Neural-network predictions for known or invented materials.

[ML-r2SCAN+U] V5B4BrCl18F6 (space group Pnma), at 300 K: isotopically pure lattice thermal conductivity = 0.74 W m-1 K-1
[ML-r2SCAN+rVV10] Rb3KAg2As2 (space group Pm), at 300 K: isotopically pure lattice thermal conductivity = 0.83 W m-1 K-1
[ML-r2SCAN+rVV10] Ca20La2Y3Sb5Te20 (space group I4/m), temperature: 300: directionally averaged lattice thermal conductivity κ_l at room temperature for a monoisotopic composition (Peierls–Boltzmann equation, r2SCAN) = 5.5 W m-1 K-1
[ML-DFT-r2SCAN] Mg3WO6 (space group P-3m1), at 300 K: isotopically pure lattice thermal conductivity = 4.1 W m-1 K-1
[ML-DFT-r2SCAN] Li2TiS3 (space group P-1), at 300 K: isotopically pure lattice thermal conductivity = 2.06 W m-1 K-1
[ML-DFT-r2SCAN] Ba5Si2N6 (space group C2/c): directionally averaged lattice thermal conductivity κ_l at room temperature for a monoisotopic composition (Peierls–Boltzmann equation, r2SCAN) = 1.32 W m-1 K-1
[ML-r2SCAN+U] CoSnTa2O8 (space group Immm), at 300 K: isotopically pure lattice thermal conductivity = 8.3 W m-1 K-1
[ML-r2SCAN+rVV10] Sr3OS2 (space group P-3m1), at 300 K: isotopically pure lattice thermal conductivity = 5.6 W m-1 K-1
[ML-DFT-r2SCAN] Li2SrTiO4 (space group I-42m): directionally averaged lattice thermal conductivity κ_l at room temperature for a monoisotopic composition (Peierls–Boltzmann equation, r2SCAN) = 5.3 W m-1 K-1
[ML-DFT-r2SCAN] Bi4Ge5OsO18 (space group P1), at 300 K: isotopically pure lattice thermal conductivity = 1.44 W m-1 K-1
[ML-DFT-r2SCAN] Ca3Th3P4N2 (space group R3m): directionally averaged lattice thermal conductivity κ_l at room temperature for a monoisotopic composition (Peierls–Boltzmann equation, r2SCAN) = 4.1 W m-1 K-1
[ML-r2SCAN+rVV10] Cs4La3YNp2S12 (space group P-1): directionally averaged lattice thermal conductivity κ_l at room temperature for a monoisotopic composition (Peierls–Boltzmann equation, r2SCAN) = 1.59 W m-1 K-1
[ML-r2SCAN+rVV10] CdAl4As4Se (space group R3m): directionally averaged lattice thermal conductivity κ_l at room temperature for a monoisotopic composition (Peierls–Boltzmann equation, r2SCAN) = 15.6 W m-1 K-1
[ML-DFT-r2SCAN] Zn2Al2Se5 (space group I-4): directionally averaged lattice thermal conductivity κ_l at room temperature for a monoisotopic composition (Peierls–Boltzmann equation, r2SCAN) = 8.2 W m-1 K-1
[ML-r2SCAN+rVV10] Nd4P2Se3 (space group Pnma), at 300 K: isotopically pure lattice thermal conductivity = 2.87 W m-1 K-1
[ML-DFT-r2SCAN] Ge3As2P (space group Imm2), temperature: 300: directionally averaged lattice thermal conductivity κ_l at room temperature for a monoisotopic composition (Peierls–Boltzmann equation, r2SCAN) = 21.4 W m-1 K-1